Estimates, from a fitted model

# ML-estimated atomic volume [Å³]; ML-estimated characteristic Debye temperature [K]; ML-estimated highest zone-centre phonon frequency [cm⁻¹]
Sr4Al10FeH7O24 | 11.0, 520, 1924
K2In2I6 [I4/m] | 42, 110, 169
Cs2MgMn(GeN)6 | 18.0, 330, 779
EuAl | 28, 230, 221
TeH2C5Cl2O6 | 14.0, 230, 2925
YMn3InCu9 | 14.2, 310, 277
K4CdI6 | 41, 120, 151
AuFe6BrO2 | 13.7, 270, 548
K2TlMoF6 | 18.3, 220, 494
ZrAg2B2O6 | 11.8, 340, 1340
Li2Rh | 13.7, 340, 452
CaWF6 | 17.6, 250, 662
Au6Nd2Ni3 | 17.8, 210, 212
Tb0.9Yb0.1Al3B4O12 | 9.0, 720, 1395
Fe2Te2O | 19.4, 220, 484
C3H6P3O2I3Cl3 | 19.7, 160, 2792